Output of a DFT surrogate for known or invented materials (not calculations)

Formula & Functional & Remark & Hole barrier from the first layer into the second [eV] \\
\hline
junction between K0.5Na0.5Ta0.5Nb0.5O3 and BiGaO3 (substrate: BaSnO3(001)) & an ML model of a dielectric-dependent hybrid + spin-orbit coupling & this method failed a lab check & -0.53 \\